Estimates from a network trained on simulations for real and hypothetical materials:

| Formula | Symmetry | Theory | Debye temperature [K] |
|---|---|---|---|
| YAuGa | P-6m2 | ML-r²SCAN | 280 |